These calculated values have been blurred a little, so none is exact

With approximate HSE06, we obtain for the O_i defect with interstitial O as its nearest neighbour in polar orthorhombic HfO2 (Pca21) (remark: O_i–O_i(-4) may not be converged) a transition level above valence band (-2/-4) of 2.8 eV.

Calculations on a nearest-neighbor pair of an extra, interstitial oxygen atom and a chlorine atom occupying an oxygen site in α-Al2O3 with approximate HSE06 yield a ε(+2/+1) measured down from the conduction band edge of 7.3 eV.

With approximate HSE06, we obtain for As occupying one N site with a vacant N site as its nearest neighbour in wurtzite GaN (P63mc) a charge-neutral pair binding energy of 0.5 eV.

With approximate HSE06, we obtain for Mo occupying one In site directly beside Ga occupying one In site in bixbyite In2O3 (Ia-3) a location of ε(+3/+2) above the valence band edge of 1 eV.

With approximate HSE06, we obtain for Ta migration by the interstitial mechanism in Si3N4 (P63/m) (β-phase, charge +2, unpaired electrons: 3) an energy barrier for diffusion (excluding formation) (along [0 0 1]) of 1.83 eV.

With approximate HSE06, we obtain for the Sr-on-Hf substitution directly beside La substituting for Zr in HfZrO4 (Pc) (an ordered alloy) a binding energy (positive if they attract) (between neutral defects) of 0.62 eV.

Calculations on Co on interstitial sites, q = +1 in SnO (tetragonal, unpaired electrons: 2) with approximate HSE06 yield a migration barrier (within the (0 0 1) plane) of 0.23 eV.

Calculations on Cl on S's site next to a vacancy of S in molybdenite (MoS2) (P63/mmc) with approximate HSE06 yield a binding energy for all-neutral constituents of 0.72 eV.

With approximate HSE06, we obtain for the Au_Si-Bi_Si pair in silicon (remark: at or just beyond a band edge in HSE06) a ε(+2/+1) above the valence band maximum of 0.9 eV.

Calculations on Ge on Si's site next to O on C's site in 4H-SiC (P63mc) with approximate HSE06 yield a complex binding energy with E_F at mid-gap of 0.26 eV.

With approximate HSE06, we obtain for a nearest-neighbor pair of Sn at a Ga site and an O_As substitution in ZB GaAs (remark: the host may rearrange around O_As(-1)) an energy lowering upon pairing, O_As(-1) + Sn_Ga(+1) → O_As–Sn_Ga(0) of 1.01 eV.

Calculations on the Ge_Si-Li_i complex in alpha-quartz SiO2 with approximate HSE06 yield a position of the +1/-1 level above the VBM of 4.88 eV.

With approximate r2SCAN, we obtain for interstitially diffusing Br, q = +1 in rock-salt MgO (remark: The lowest form's or the saddle's largest moves, in the smaller cell and then in HSE06, add up to over 0.8 Å, so HSE06's value is less sure) a migration barrier (in all three dimensions) of 1.74 eV.

Calculations on a single Bi atom replacing Ge adjacent to a single F interstitial in diamond-cubic Ge (Fd-3m) with approximate HSE06 yield a binding energy for E_F pinned at the conduction band's bottom of 0.74 eV.

Calculations on a missing As atom beside Si at a Ga site in In0.5Ga0.5As, with In and Ga in alternate (001) planes (the real alloy is mostly random) with approximate HSE06 yield a binding energy (attraction positive) for Si_Ga(+1) + v_As(+1) → Si_Ga–v_As(+2) of -0.96 eV.

Calculations on the C_O-C_O complex in monoclinic ZrO2 with approximate HSE06 (remark: a level of C_O–C_O may be missing) yield a pair binding energy (C_O(+1) + C_O(+3) → C_O–C_O(+4)) of 4.6 eV.